None of the values below was calculated or measured; each is a machine-learned estimate of what the named method would yield. Some random noise has been added.

For interstitial Cu at the buried interface of Pt$_{2}$Sn$_{3}$-covered Si(001) (remark: an idealized interface), the dopant segregation energy at the estimated r2SCAN level of theory is about -1.8 eV.
The estimated HSE06 pair binding energy (neutral pair from neutral constituents, positive if bound) for a defect pair of Re incorporated on the Sn sublattice and an interstitial Co atom in α-tin monoxide (P4/nmm) is about 1.9 eV.
The estimated HSE06 data give the association energy for neutral pair from neutral constituents (positive means attraction) for a Zn–In defect pair (ZnSi–InSi) in elemental silicon as 0.94 eV.
For the interstitial binding energy (relative to the existing neutral cluster and a distant neutral interstitial, positive if bound) for the complex formed when the H interstitial joins the Sb2V cluster in germanium, the estimated HSE06 value is 2.0 eV.
Using estimated r2SCAN, we find that the segregation energy (best interface site versus semiconductor bulk, negative values favour pile-up) for the ScGa$_{2}$/Si(001) interface with a substitutional Mg atom (remark: an idealized interface) is -2.7 eV.
In estimated r2SCAN, the bulk-to-interface segregation energy associated with a single O interstitial at the interface of Si(111) with an overlayer of YIn (remark: an idealized interface) is -2.85 eV.
The estimated HSE06 number for the interstitial binding energy (relative to the existing neutral cluster and a distant neutral interstitial, positive if bound) of the complex formed when the Ag interstitial joins a vacancy with four P on neighbouring lattice sites in Si is 4.1 eV.
The value we adopt for the estimated HSE06 full dissociation energy (cost of separating the cluster into a vacancy and individual dopants, all neutral) of the dopant-decorated vacancy SeAlV in diamond-cubic Ge is 2.8 eV.
If you need the minimum segregation energy (interface minus semiconductor interior, at the most favourable site) for HfNi$_{2}$Si$_{2}$ (relaxed from COD 1539240) on Si(111) with Be substituting for Si at the interface (remark: an idealized interface), estimated r2SCAN gives about -1.17 eV.
Note on a molybdenum–copper defect pair ($\mathrm{Mo_{Cd}}$–$\mathrm{Cu_{i}}$) in zinc-blende CdTe: E$_{bind}$ (neutral pair from neutral constituents, positive means attraction) with estimated HSE06 is 0.53 eV.
Based on estimated HSE06, the binding energy E$_{b}$ for neutral defects (> 0 is attractive) for oxygen-site bromine paired with interstitial vanadium in θ-alumina (C2/m) is estimated at -1.1 eV.
Next is interstitial Ag next to interstitial Hf in β-Ga2O3 (C2/m), where estimated HSE06 puts the E_bind (positive if bound) for neutral pair from neutral constituents at -0.6 eV.
